Machine-learning estimates, not calculations

Q: What does ML-r2SCAN+rVV10 give for orthorhombic YGe(001)/tetragonal MoO2(101)?
A: The work of separation is 2.1 J m-2.

Task: estimate the ML-r2SCAN+rVV10 result for rock-salt GdSb(100)/β′-NbRu(110).
Answer: work of separation 2.8 J m-2

Q: What does ML-r2SCAN+rVV10 give for Fm-3m Ag(100) on Fm-3m LiCl(100) (remark: this method failed a lab check: work of separation)?
A: The work of separation is 0.4 J m-2.

Task: estimate the ML-r2SCAN+rVV10 result for hexagonal Mg(10-11)/rhombohedral Bi2Te2Se(0001) (remark: this method failed a lab check: work of separation).
Answer: work of separation 0.8 J m-2

Q: What does ML-r2SCAN+rVV10 give for orthorhombic CaAg(111)/tetragonal CdAs2(110) (remark: this method failed a lab check: work of separation)?
A: The work of separation is 1.6 J m-2.

Q: What does ML-r2SCAN+rVV10 give for I4/mcm Pt3Ge(101) on P-3m1 HfS2(0001) (remark: this method failed a lab check: work of separation)?
A: The work of separation is 0.7 J m-2.

Q: What does ML-r2SCAN+rVV10 give for Pm-3m TaIr3(100) on Pnma Sb2Se3(100) (remark: this method failed a lab check: work of separation)?
A: The work of separation is 2.9 J m-2.

Q: What does ML-r2SCAN+rVV10 give for fcc Ag(110)/rhombohedral Sb(0001)?
A: The work of separation is 1 J m-2.

Q: What does ML-r2SCAN+rVV10 give for Pm-3m YPd3(111) on R-3m Ti5Al2C3(0001)?
A: The work of separation is 3.9 J m-2.

Q: What does ML-r2SCAN+rVV10 give for hexagonal Ru7B3(0001)/trigonal HfSe2(0001) (remark: this method failed a lab check: work of separation)?
A: The work of separation is 1.6 J m-2.

Task: estimate the ML-r2SCAN+rVV10 result for hexagonal Nb5N6(0001)/hexagonal YCu5(0001).
Answer: work of separation 2.7 J m-2

Task: estimate the ML-r2SCAN+rVV10 result for Pm-3m ZrRu(110) on P-62m TaN(10-10).
Answer: work of separation 4.1 J m-2

Q: What does ML-r2SCAN+rVV10 give for P42/mnm MoO2(101) on Cm ScAl3N4(010) [wurtzite (11-20)] (remark: this method failed a lab check: work of separation)?
A: The work of separation is 3.1 J m-2.

Task: estimate the ML-r2SCAN+rVV10 result for Fm-3m ScS(100) on P-3m1 La2O3(01-11) (remark: this method failed a lab check: work of separation).
Answer: work of separation 1.1 J m-2

Q: What does ML-r2SCAN+rVV10 give for trigonal TiSe2(0001)/hexagonal MnBi(10-10)?
A: The work of separation is 0.4 J m-2.

Task: estimate the ML-r2SCAN+rVV10 result for hexagonal WB2(10-12)/α2-Ti3Al(0001).
Answer: work of separation 5.1 J m-2